Machine-learning estimates, not calculations

NbIr(101) on palladium tetrafluoride (110) by ML-estimated r²SCAN+rVV10 (remark: this method failed a lab check: work of separation) => work of separation per unit area 5.31 J/m^2
chromium monoboride (021) on lithium cobalt oxide (0001) by ML-estimated r²SCAN+rVV10 (remark: this method failed a lab check: work of separation) => work of separation per unit area 1.08 J/m^2
corundum-structured alumina(0001)–iron(110) interface by ML-estimated r²SCAN+rVV10 (remark: this method failed a lab check: a work of adhesion's change between two substrates) => interface separation energy 1.65 J/m^2
titanium disilicide (001) [Fddd] on tin disulfide (0001) by ML-estimated r²SCAN+rVV10 (remark: this method failed a lab check: work of separation) => work of separation per unit area 1.81 J/m^2
TmMg(100) on hafnium monosilicide (210) by ML-estimated r²SCAN+rVV10 => work of separation per unit area 2.65 J/m^2
orthorhombic strontium zirconate (001) on zinc gallate (110) by ML-estimated r²SCAN+rVV10 => work of separation per unit area 2.64 J/m^2
titanium dioxide (112) [I4₁/amd] on sodium pentasulfide (011) by ML-estimated r²SCAN+rVV10 => work of separation per unit area 0.35 J/m^2
cubic cesium lead bromide (110) on InGaO₃(0001) by ML-estimated r²SCAN+rVV10 => work of separation per unit area 0.57 J/m^2
tellurium dioxide (101)–rhenium(0001) interface by ML-estimated r²SCAN+rVV10 (remark: this method failed a lab check: a work of adhesion's change between two substrates) => interface separation energy 1.59 J/m^2
I-42m Cu2CdSnS4(001) on F-43m AlAs(100) by ML-estimated r²SCAN+rVV10 => work of separation per unit area 1.07 J/m^2
yttrium sesquicarbide (110) on lanthanum copper oxysulfide (102) by ML-estimated r²SCAN+rVV10 (remark: this method failed a lab check: work of separation) => work of separation per unit area 1.51 J/m^2
W(110) on Ga2O3(11−20) (corundum structure) by ML-estimated r²SCAN+rVV10 (remark: this method failed a lab check: a work of adhesion's change between two substrates) => interface separation energy 2.59 J/m^2
niobium gallium carbide (0001) on Ir₃Si(101) by ML-estimated r²SCAN+rVV10 => work of separation per unit area 6.26 J/m^2
P2/c LuTaO4(010) on C2/c LuNbO4(010) by ML-estimated r²SCAN+rVV10 => work of separation per unit area 2.09 J/m^2
tetragonal barium titanate (210) on CaMg₂Sb₂(0001) by ML-estimated r²SCAN+rVV10 => work of separation per unit area 1.27 J/m^2
tungsten ditelluride (001) on TmAu(110) by ML-estimated r²SCAN+rVV10 => work of separation per unit area 1.26 J/m^2
LiGa(110) on zirconium trialuminide (101) by ML-estimated r²SCAN+rVV10 => work of separation per unit area 1.93 J/m^2
rhombohedral alumina(011̄2) on AlGaN₂(010) [wurtzite (10-10)] by ML-estimated r²SCAN+rVV10 => work of separation per unit area 1.3 J/m^2
Ga₂AsP(001) [zincblende (100)] on lead chlorofluoride (001) by ML-estimated r²SCAN+rVV10 => work of separation per unit area 0.55 J/m^2
lanthanum monotelluride (100) on lead selenide (110) by ML-estimated r²SCAN+rVV10 (remark: this method failed a lab check: work of separation) => work of separation per unit area 0.9 J/m^2
Pd₁₃Te₃(111) on cubic carbon(111) by ML-estimated r²SCAN+rVV10 (remark: this method failed a lab check: work of separation) => work of separation per unit area 3.82 J/m^2
silver chloride (100) on magnesium aluminate (100) by ML-estimated r²SCAN+rVV10 => work of separation per unit area 1.06 J/m^2
Y₃Ge₄(001) on zirconium tritelluride (001) by ML-estimated r²SCAN+rVV10 => work of separation per unit area 1.05 J/m^2
Ti₂GaN(0001) on titanium(101̄0) by ML-estimated r²SCAN+rVV10 => work of separation per unit area 4.46 J/m^2